This document contains no calculations or measurements, only machine-learned estimates of what each named method would give. Some random noise has been added.

ML-predicted HSE06 | LaAlO3 containing one vanadium atom in place of a host La atom and the Cl_i defect as nearest neighbours | pairing energy (isolated neutral defects minus neutral pair, positive if bound) | about 7.2 eV
Within the ML-predicted HSE06 approximation, the neutral complex binding energy for Te substituting for N paired with a single Hf interstitial at nearest-neighbour distance in AlN (P63mc) takes the value -0.6 eV.
Modelling AlAs with Zr at a site normally held by Al sitting right next to the Cl_As substitutional defect (remark: all defects neutral) with ML-predicted HSE06, one finds that the pair binding energy is about 0.8 eV.
ML-predicted HSE06 pair binding strength (energy by which the neutral pair lies below its separate neutral constituents) for the S_Se substitutional defect adjacent to C occupying one Se site in zinc-blende ZnSe: 0.39 eV.
In this work, the neutral-state binding energy for the nearest-neighbour configuration of Cl at a site normally held by O and an extra Li atom between lattice sites in ZnO at the ML-predicted HSE06 level is -0.6 eV.
With the ML-predicted HSE06 functional, the defect binding energy (pair and separate parts all uncharged, positive means bound) for an extra F atom between lattice sites and As on the O sublattice side by side in HfO2 (P21/c) works out to 1.8 eV.
When the Mo_Hf substitutional defect as a nearest neighbour of interstitial Zr in monoclinic HfO2 is treated with ML-predicted HSE06, the pair dissociation energy (energy needed to split the neutral pair into isolated neutral defects) is about 5.51 eV.
Next is Se on the C sublattice in the first coordination shell of one Re atom in place of a host Si atom in SiC (P63mc), where ML-predicted HSE06 puts the neutral complex binding energy at 2.8 eV.
Here the complex binding energy (sum of the two neutral formation energies minus that of the neutral pair) for a single F atom replacing C as a nearest neighbour of the F-on-C substitution in 3C-SiC is given by ML-predicted HSE06 as 2.2 eV.
Property: pair binding energy; system: zircon, ZrSiO4 with Au on the Si sublattice sitting right next to substitutional Ge on the Zr site (remark: all defects neutral); ML-predicted HSE06 value: 0.8 eV.
Density functional theory with ML-predicted HSE06 puts the defect-pair binding energy (all species neutral, positive for attraction) for Zn at a site normally held by In with P on the As sublattice as its nearest neighbour in InGaAs2 at 0.16 eV.
For the pair dissociation energy (energy needed to split the neutral pair into isolated neutral defects) of a pair of adjacent defects in monolayer MoTe2 comprising an adsorbed Zr atom and O at a site normally held by Mo, ML-predicted HSE06 yields about 4.5 eV.
Method: ML-predicted HSE06; property: neutral-pair binding energy (positive when the pair is more stable than its separate neutral parts); structure: Hf at an interstitial site immediately neighbouring an interstitial O atom in zinc-blende GaAs; value: about 1.8 eV.
System: substitutional Br on the O site as a nearest neighbour of substitutional Y on the La site in rhombohedral LaAlO3; functional: ML-predicted HSE06; binding energy (neutral pair relative to its separate neutral parts, positive if bound): 1.70 eV.
